Output of a DFT surrogate for real and hypothetical materials (not simulated directly).

ML-r2SCAN shifted to the HSE06 gap + SOC run on orthorhombic ordered Cs0.8K0.2I (space group Immm) finished: predicted E_onset − E_g = 0.07 eV
ML-r2SCAN+U shifted to the HSE06 gap run on Sr3Ag2O6 (space group I4/mmm) finished: predicted E_onset − E_g = 0.75 eV
ML-r2SCAN+rVV10 shifted to the HSE06 gap run on monoclinic CrYGeTe3S2 (space group Cc) finished: predicted E_onset − E_g = 0.33 eV
ML-r2SCAN+rVV10 shifted to the HSE06 gap run on monoclinic B5H8MgO5 (space group P21/c) finished: predicted E_onset − E_g = 0.14 eV
ML-r2SCAN shifted to the HSE06 gap run on monoclinic Be2TlNaF6 (space group C2/c) finished: predicted E_onset − E_g = 0.11 eV
ML-r2SCAN shifted to the HSE06 gap run on rhombohedral ordered Cs0.5Na0.5InO2 (space group R-3m) finished: predicted E_onset − E_g = 0.32 eV
ML-r2SCAN shifted to the HSE06 gap run on monoclinic GaCr2PS3O4 (space group C2/m) finished: predicted E_onset − E_g = 0.25 eV
ML-r2SCAN shifted to the HSE06 gap run on Ba2Pb2CuNiF14 (space group I-4) finished: predicted E_onset − E_g = 0.06 eV
ML-r2SCAN shifted to the HSE06 gap run on weberite ScMgNa2F7 finished: predicted E_onset − E_g = 0.16 eV
ML-r2SCAN shifted to the HSE06 gap run on monoclinic Nb2Mn2NdLaSr2O12 (space group P21) (remark: 4f levels left out) finished: predicted E_onset − E_g = 0.14 eV
ML-r2SCAN+rVV10 shifted to the HSE06 gap run on Ge9H11N3O4 (space group P21) finished: predicted E_onset − E_g = 0.17 eV
ML-r2SCAN+U shifted to the HSE06 gap run on rhombohedral VSc3Na3O8 (space group R-3m) finished: predicted E_onset − E_g = 0.24 eV
ML-r2SCAN shifted to the HSE06 gap run on tetragonal TiZnTeS6 (space group P42nm) finished: predicted E_onset − E_g = 0.22 eV
ML-r2SCAN+rVV10 shifted to the HSE06 gap run on monoclinic sodium metathioantimonite (NaSbS2) (space group C2/c) finished: predicted E_onset − E_g = 0.21 eV
ML-r2SCAN shifted to the HSE06 gap run on monoclinic Al10Ga2BeZn5O24 (space group C2) finished: predicted E_onset − E_g = 0.04 eV
ML-r2SCAN shifted to the HSE06 gap run on triclinic HgCs2B9Se9 (space group P-1) finished: predicted E_onset − E_g = 0.26 eV
ML-r2SCAN shifted to the HSE06 gap run on cubic IrAlTiMg (space group F-43m) finished: predicted E_onset − E_g = 0.48 eV
ML-r2SCAN+rVV10 shifted to the HSE06 gap run on Ba3GeP3 (space group P21/c) finished: predicted E_onset − E_g = 0.21 eV
ML-r2SCAN+rVV10 shifted to the HSE06 gap run on trigonal Ga14H12O10Pb2S2 (space group P3m1) finished: predicted E_onset − E_g = 0.25 eV
ML-r2SCAN+rVV10 shifted to the HSE06 gap run on monoclinic CdNaCsCl4 (space group P21/m) finished: predicted E_onset − E_g = 0.09 eV
ML-r2SCAN shifted to the HSE06 gap run on cubic ordered Fr2K0.75Rb0.25PbF6 (space group Fm-3m) finished: predicted E_onset − E_g = 0.59 eV
ML-r2SCAN+rVV10 shifted to the HSE06 gap run on rhombohedral BiLi2KCl6 (space group R-3) finished: predicted E_onset − E_g = 0.08 eV
ML-r2SCAN+rVV10 shifted to the HSE06 gap run on Bi3GaSe6 (space group Cmc21) finished: predicted E_onset − E_g = 0.22 eV
ML-r2SCAN shifted to the HSE06 gap + SOC run on At2Br (space group Pbca) finished: predicted E_onset − E_g = 0.13 eV